A fitted model's guesses for materials that may not exist.

crystal; method; interface dipole barrier [eV]
SnO2(110)/cubic CdSe(110) interface; ML-r²SCAN+rVV10; 0.7
PdTe(0001)/GaSe(0001) (P63/mmc) interface; ML-r²SCAN+rVV10; 0.4
Ru(10-11)/ZrS3(001) interface; ML-r²SCAN+rVV10; 0.3
Fm-3m YSe(100) on P4mm BaTiO3(100); ML-r²SCAN+rVV10; -1.5
Pr(0001)/Cu2ZnSiS4(010) interface; ML-r²SCAN+rVV10; -0.9
LuVO4(100)/Cu2CdGeSe4(001) interface; ML-r²SCAN+rVV10; 0.0
MgAg(100)/Ba5Sb4(100) interface; ML-r²SCAN+rVV10; 0.0
Ca3SiO(100)/Bi2O2Se(103) interface; ML-r²SCAN+rVV10; -1.7
SnTe(110)/BaSnF6(01-12) interface; ML-r²SCAN+rVV10; 0.1
P-3m1 La2O2S(0001) on R-3m Bi2Te3(0001); ML-r²SCAN+rVV10; -0.2
CaGe2O5(100)/BaAl2O4(0001) interface; ML-r²SCAN+rVV10; 1.2
cubic La2O3(110)/CeO2(111) interface, fit 3; ML-r²SCAN+rVV10; -1.6